Estimated by a model fitted to DFT

When the Cd_Si-S_O complex in Si2N2O (space group Cmc21) is calculated with estimated HSE06, the binding energy associated with Cd_Si(0) + S_O(+1) → Cd_Si–S_O(+1) is 3.17 eV.